Output of a DFT surrogate for materials that may not exist.

According to ML-r2SCAN+U, the Cs2MnO7V2 (100) surface in P-42_1m (from the bulk band edges) has an ionisation energy of 4.49 eV.
At the ML-r2SCAN level, the In2IrO6 (100) surface in P4_2/mnm (from the bulk band edges) shows an ionisation energy of 7.17 eV.
According to ML-HSE06, the Be3O8V2 (010) surface in P-1 (from the bulk band edges) has an ionisation energy of 8.97 eV.
At the ML-r2SCAN level, the Bi3Mg2O14Ta3 (1-10) surface in P1 (from the bulk band edges) shows an ionisation energy of 6.68 eV.
At the ML-HSE06 level, the DyNbO6Sr2 (111) surface in Fm-3m (from the bulk band edges) (remark: 4f levels left out) shows an ionisation energy of 3.90 eV.
At the ML-HSE06 level, the Fe2NiO6Sn (010) surface in Pnnm (from the bulk band edges) shows an ionisation energy of 7.44 eV.
According to ML-HSE06, the Al2S5Zn2 (001) surface in P2_1 (from the bulk band edges) has an ionisation energy of 7.28 eV.
At the ML-r2SCAN level, the Na2O23Pt3SnTi7 (101) surface in P4/nmm (from the bulk band edges) shows an ionisation energy of 6.21 eV.
At the ML-r2SCAN level, the CaO3Pt (001) surface in P2_1/c (from the bulk band edges) shows an ionisation energy of 5.01 eV.
At the ML-HSE06 level, the CsNbO3 (010) surface in P2_1/c (from the bulk band edges) shows an ionisation energy of 5.21 eV.
At the ML-HSE06 level, the AgAsLi2 (023) surface in Cmcm (from the bulk band edges) shows an ionisation energy of 3.95 eV.
At the ML-r2SCAN+U level, the (001) surface of MgCr2O4 in Cmcm (from the bulk band edges) shows an ionisation energy of 6.00 eV.
At the ML-HSE06 level, the C5H12N8O8 (101) surface in I-4 (from the bulk band edges) shows an ionisation energy of 7.57 eV.
At the ML-r2SCAN+U level, the (114) surface of CaNiO2 in I41/amd (from the bulk band edges) shows an ionisation energy of 4.47 eV.
At the ML-HSE06 level, the (100) surface of AgSc5S8 in F-43m (from the bulk band edges) shows an ionisation energy of 6.25 eV.
According to ML-HSE06, the AlGeP (10-17) surface in R3m (from the bulk band edges) has an ionisation energy of 5.19 eV.
At the ML-HSE06 level, the As2Ga2Mo3O26Y6 (221) surface in P4_2/mnm (from the bulk band edges) shows an ionisation energy of 7.89 eV.
At the ML-HSE06 level, the (10-11) surface of CuGeSbI3 in P-3m1 (from the bulk band edges) shows an ionisation energy of 5.50 eV.
According to ML-r2SCAN, the (001) surface of PtSeS in P21/m (from the bulk band edges) has an ionisation energy of 5.52 eV.
According to ML-HSE06, the Gd2O7Zr2 (110) surface in C2/m (from the bulk band edges) has an ionisation energy of 7.55 eV.
At the ML-HSE06 level, the Pb7S8Si (110) surface in Fm-3m (from the bulk band edges) shows an ionisation energy of 4.26 eV.
According to ML-r2SCAN, the BCaO4Sc (010) surface in Ccc2 (from the bulk band edges) has an ionisation energy of 6.36 eV.
According to ML-HSE06, the MnRb2S8Zr3 (0001) surface in R3m (from the bulk band edges) has an ionisation energy of 2.83 eV.
At the ML-r2SCAN level, the BaGd4O13Si3 (10-10) surface in P6_3 (from the bulk band edges) shows an ionisation energy of 6.45 eV.